Estimates for ideal, clean interfaces

Task: estimate the estimated r²SCAN+rVV10 result for Ibam Ti6Ge5(011) on Fm-3m Cu(111).
Answer: work per unit area to separate the interface into two free surfaces 2.94 J/m²

Task: estimate the estimated r²SCAN+rVV10 result for fcc Co(100)/cubic LuPd(100).
Answer: work per unit area to separate the interface into two free surfaces 3.64 J/m²

Task: estimate the estimated r²SCAN+rVV10 result for P63/mmc Be(10-10) on Pnma ZrGe(001).
Answer: work per unit area to separate the interface into two free surfaces 2.5 J/m²

Task: estimate the estimated r²SCAN+rVV10 result for P63/mmc Zr3Al3C5(0001) on P63/mmc SrAgP(10-12) (remark: this method failed a lab check: work of separation).
Answer: work per unit area to separate the interface into two free surfaces 1.59 J/m²

Q: What does estimated r²SCAN+rVV10 give for orthorhombic SrCaSi(001)/tetragonal Sm₂O₂Te(102)?
A: The work per unit area to separate the interface into two free surfaces is 0.92 J/m².

Q: What does estimated r²SCAN+rVV10 give for cubic BAs(111)B/hexagonal K₃As(10-10)?
A: The work per unit area to separate the interface into two free surfaces is 1.23 J/m².

Task: estimate the estimated r²SCAN+rVV10 result for monoclinic Pd₇Se₂(001)/tetragonal ZnGeAs₂(100) (remark: this method failed a lab check: work of separation).
Answer: work per unit area to separate the interface into two free surfaces 2.33 J/m²

Task: estimate the estimated r²SCAN+rVV10 result for cubic LaPd₃(110)/tetragonal TaP(101).
Answer: work per unit area to separate the interface into two free surfaces 3.31 J/m²

Q: What does estimated r²SCAN+rVV10 give for hexagonal KSnAs(10-10)/chalcopyrite CuInTe₂(001)?
A: The work per unit area to separate the interface into two free surfaces is 0.78 J/m².

Task: estimate the estimated r²SCAN+rVV10 result for Pnnm RuP2(101) on Fm-3m SrS(100).
Answer: work per unit area to separate the interface into two free surfaces 0.98 J/m²

Q: What does estimated r²SCAN+rVV10 give for cubic MgSe₂(100)/tetragonal SrHBr(001)?
A: The work per unit area to separate the interface into two free surfaces is 0.22 J/m².

Q: What does estimated r²SCAN+rVV10 give for Zn(0001) on MoO2(010) (tugarinovite structure) (remark: this method has passed no lab check, and failed one on pairs that react)?
A: The reversible work per unit area to separate the interface into two free surfaces is 0.67 J/m².

Task: estimate the estimated r²SCAN+rVV10 result for hexagonal Mg(10-11)/cubic LiZn(111).
Answer: work per unit area to separate the interface into two free surfaces 1.18 J/m²

Task: estimate the estimated r²SCAN+rVV10 result for orthorhombic PdSi(011)/tetragonal W₂B(101).
Answer: work per unit area to separate the interface into two free surfaces 4.31 J/m²

Task: estimate the estimated r²SCAN+rVV10 result for hexagonal NiAs(10-10)/trigonal CaSb₂O₆(10-11) (remark: this method failed a lab check: work of separation).
Answer: work per unit area to separate the interface into two free surfaces 0.85 J/m²

Task: estimate the estimated r²SCAN+rVV10 result for rhombohedral ZnTiO₃(0001)/cubic K₂O(111).
Answer: work per unit area to separate the interface into two free surfaces 0.58 J/m²

Q: What does estimated r²SCAN+rVV10 give for tetragonal Ni₂B(110)/cubic CaSe(100) (remark: this method failed a lab check: work of separation)?
A: The work per unit area to separate the interface into two free surfaces is 1.39 J/m².

Task: estimate the estimated r²SCAN+rVV10 result for trigonal MgI₂(0001)/tetragonal KN₃(100).
Answer: work per unit area to separate the interface into two free surfaces 0.19 J/m²

Q: What does estimated r²SCAN+rVV10 give for tetragonal MnIr(101)/trigonal IrGe₄(0001)?
A: The work per unit area to separate the interface into two free surfaces is 3.02 J/m².

Task: estimate the estimated r²SCAN+rVV10 result for cubic ScAs(100)/defect chalcopyrite ZnAl₂Se₄(100) (remark: this method failed a lab check: work of separation).
Answer: work per unit area to separate the interface into two free surfaces 0.31 J/m²

Q: What does estimated r²SCAN+rVV10 give for Fm-3m Co(100) on P21212 Pd7Se4(100)?
A: The work per unit area to separate the interface into two free surfaces is 2.73 J/m².

Q: What does estimated r²SCAN+rVV10 give for Pm-3m SrMg(110) on Fddd SrN6(011) (remark: this method failed a lab check: work of separation)?
A: The work per unit area to separate the interface into two free surfaces is 0.75 J/m².

Q: What does estimated r²SCAN+rVV10 give for Pm-3m Cu3Au(111) on P-3m1 Mg3Sb2(0001) (remark: this method failed a lab check: work of separation)?
A: The work per unit area to separate the interface into two free surfaces is 1.46 J/m².

Q: What does estimated r²SCAN+rVV10 give for rhombohedral BiFeO₃(11-20)/cubic MgAl₂O₄(110)?
A: The work per unit area to separate the interface into two free surfaces is 2.95 J/m².

Task: estimate the estimated r²SCAN+rVV10 result for monoclinic Pt₃Si(110)/tetragonal TiSb₂(112).
Answer: work per unit area to separate the interface into two free surfaces 2.57 J/m²

Q: What does estimated r²SCAN+rVV10 give for cubic YIr₂(100)/monoclinic AlGa₃N₄(010) [wurtzite (11-20)] (remark: this method failed a lab check: work of separation)?
A: The work per unit area to separate the interface into two free surfaces is 2.58 J/m².

Q: What does estimated r²SCAN+rVV10 give for trigonal Ti₂O(0001)/rhombohedral MoB₂(10-14)?
A: The work per unit area to separate the interface into two free surfaces is 5.62 J/m².

Q: What does estimated r²SCAN+rVV10 give for CsCl-type HoHg(100)/tetragonal BiOI(001) (remark: this method failed a lab check: work of separation)?
A: The work per unit area to separate the interface into two free surfaces is 1.47 J/m².

Task: estimate the estimated r²SCAN+rVV10 result for P-62m Pd2Ge(10-10) on Cmcm ZrGe2(010).
Answer: work per unit area to separate the interface into two free surfaces 2.86 J/m²

Q: What does estimated r²SCAN+rVV10 give for orthorhombic Si₂N₂O(100)/orthorhombic LaInO₃(110)?
A: The work per unit area to separate the interface into two free surfaces is 2.5 J/m².

Q: What does estimated r²SCAN+rVV10 give for orthorhombic CrB(111)/InSe(0001) (P6₃/mmc) (remark: this method failed a lab check: work of separation)?
A: The work per unit area to separate the interface into two free surfaces is 0.64 J/m².

Task: estimate the estimated r²SCAN+rVV10 result for cubic PdCu₃(100)/hexagonal WC(10-11).
Answer: work per unit area to separate the interface into two free surfaces 3.77 J/m²